* MnTiTe3 (R-3), (01-12) surface: an ML model of the study of adsorption in HSE06+D4 (starting from r²SCAN's structures) E_ads(H) from HSE06+D4 0.40 eV